compound  space group  method  elastic constant (C44) [GPa]
Sc5SnSi2  Amm2  ML-r2SCAN  53
CaSn₃As₂₄S₁₃  No. 14  ML-r2SCAN  12
Ca2PdScO6  P21/c  ML-r2SCAN  81
MnFeCu2  Amm2  ML-r2SCAN  66
ZrCu2Cd  Fm-3m  ML-r2SCAN  76
Ca₂Pd₆Te  No. 12  ML-r2SCAN  30
Mg2Pd4CuGa3  P-4m2  ML-r2SCAN  39
CuTeCl6  R-3  ML-r2SCAN+U  13
LaY₄Al₃As₄Se₄  No. 5  ML-r2SCAN+rVV10  45
LaRhSi  P213  ML-r2SCAN  23
GeBP  No. 4  ML-r2SCAN+rVV10  98
La₂Mg₅Sn  No. 38  ML-r2SCAN  23
Y₄Nb₉Sn₃IrPd₃  No. 15  ML-r2SCAN  49
Sc₄Zn₂Ni₅Pd₅Pt₄  No. 99  ML-r2SCAN  91
GaPd₅P  No. 123  ML-r2SCAN  66
Ca3MgAg  P21/m  ML-r2SCAN  14